| crystal | symmetry | theory | onset of direct absorption at 1 per μm [eV] |
|---|---|---|---|
| Gd3Au3Bi4 | I-43d | ML-r²SCAN+rVV10 shifted to the HSE06 gap | 0.91 |
| KAl(CO3)2 | R-3 | ML-r²SCAN shifted to the HSE06 gap | 7.48 |
| Cd₂F₆Zn | P4₂/mnm, no. 136 | ML-r²SCAN+U shifted to the HSE06 gap | 6.23 |
| C₁₄H₈Te₆Se₂ | P-1, no. 2 | ML-r²SCAN+rVV10 shifted to the HSE06 gap | 1.52 |